Task: estimate the ML-HSE06 result for N_O in orthorhombic Ga2GeO4F2 in Pnma, No. 62 (remark: further charges may be stable).
Answer: (+/0) level relative to the valence band maximum 1.00 eV

Q: What does ML-r2SCAN give for BaAlTaO5 in Cm (remark: without LO-TO splitting)?
A: The ω_max(Γ) is 902 cm-1.